Machine-learning estimates, not calculations

ML-estimated HSE06 run on CuAu-type InGaAs2, substitutional Ti on the In site as a nearest neighbour of a single Cl atom replacing As, an ordered alloy finished: binding energy (positive if they attract) (Cl_As(+2) + Ti_In(+1) → Cl_As–Ti_In(+3)) = -0.59 eV
estimated HSE06 run on m-HfO2, Ba on Hf's site next to interstitial O (remark: shallow levels aren't counted) finished: depth of the 0/-2 level below the CBM = 3.81 eV
ML-predicted HSE06 run on 4H-SiC, 1NN complex of substitutional Ti on the Si site with an extra Be atom between lattice sites (remark: shallow levels aren't counted) finished: ε(+2/+1) − E_V = 1.86 eV
surrogate HSE06 run on B1 MgO, Zn_Mg-Be_i pair (remark: shallow levels aren't counted) finished: transition level above valence band (+1/0) = 5.45 eV
ML-predicted HSE06 run on silicon, complex of Au substituting for Si and an extra, interstitial Ni atom finished: binding energy (attraction positive) for Au_Si(0) + Ni_i(0) → Au_Si–Ni_i(0) = 0.64 eV
surrogate HSE06 run on Hf0.5Zr0.5O2 in hafnia's polar orthorhombic form, with Hf and Zr in alternate (001) planes, In on Zr's site next to Mg on Hf's site finished: binding energy of the neutral pair = 0.99 eV
estimated HSE06 run on wurtzite ZnO, Ge replacing a Zn atom beside Ag at a Zn site finished: reaction energy gain for Ag_Zn(0) + Ge_Zn(+2) → Ag_Zn–Ge_Zn(+2) = 0.35 eV
ML-r2SCAN run on LiTaO3, diffusing As interstitials [+5], rhombohedral finished: long-range migration barrier = 3.06 eV
ML-predicted HSE06 run on β-Ga2O3, S replacing an O atom next to substitutional Sc on the Ga sublattice (remark: shallow levels aren't counted) finished: transition level above valence band (+5/+4) = 0.51 eV
surrogate HSE06 run on monoclinic ZrO2 (P21/c), nearest-neighbor pair of nitrogen in place of one oxygen atom and a C_Zr substitution finished: binding energy of the pair in charge state -5 = -0.42 eV
estimated HSE06 run on rhombohedral LaAlO3, substitutional C on the O sublattice next to Zn on the La site finished: energy lowering upon pairing, C_O(+4) + Zn_La(-1) → C_O–Zn_La(+3) = 2.7 eV
estimated HSE06 run on α-Al2O3 (R-3c), C at an interstitial site and Ge occupying one Al site on neighbouring sites (remark: shallow levels aren't counted) finished: transition level above valence band (0/-1) = 4.8 eV
ML-predicted HSE06 run on SiGe, ordered as zinc blende (the real alloy is random), Se on the Si sublattice paired with one Ga atom in place of a host Si atom at nearest-neighbour distance finished: binding energy for E_F pinned at the valence band's top = 0.59 eV
estimated r2SCAN run on Si3N4 (P63/m), +2 state of the interstitial O atom, β-phase finished: hopping barrier for long-range diffusion = 1.41 eV
surrogate HSE06 run on α-quartz SiO2, substitutional F on the O sublattice next to an O atom at an interstitial site finished: Fermi-level-dependent binding energy at mid-gap = 4.59 eV
ML-predicted HSE06 run on quartz-type GeO2, substitutional Ba on the Ge sublattice next to a C_i interstitial finished: fixed-charge binding energy (q = +1) = 3.32 eV
estimated HSE06 run on bulk 2H-MoS2, complex of Ga on the S site and the S vacancy (remark: shallow levels aren't counted) finished: 0/-1 transition level relative to the CBM (downward) = 0.76 eV
estimated HSE06 run on C, Be_i(+2), diamond-cubic finished: hopping barrier for long-range diffusion = 1.09 eV
ML-HSE06 run on 2H-WSe2, Ga at a site normally held by Se and a single Cd atom replacing W side by side finished: binding energy (positive if they attract) (Fermi level at the valence band's top) = 1.19 eV
estimated HSE06 run on anatase TiO2, Zr substituting for Ti and Cl substituting for O side by side finished: binding energy (positive if they attract) (Fermi level at the conduction band's bottom) = -0.19 eV
ML-HSE06 run on diamond-cubic Ge (Fd-3m), Pd_Ge-Sb_Ge pair finished: pair binding energy at total charge +1 = 0.27 eV
estimated DFT-HSE06 run on BN (No. 216), vanadium interstitial next to an Al dopant on a B site finished: pairing energy (neutral pair from neutral constituents, energy cost of separating the pair) = 0.69 eV
ML-estimated HSE06 run on wurtzite AlN, first-neighbour pair formed by Ca substituting for Al and Sb occupying one Al site (remark: shallow levels aren't counted) finished: +1/-1 level relative to the VBM = 4.06 eV
surrogate HSE06 run on ZB GaAs, nearest-neighbour pair of the Ge-on-Ga substitution and Ti substituting for Ga (remark: shallow levels aren't counted) finished: (+2/+1) level measured from the valence band maximum = 0.39 eV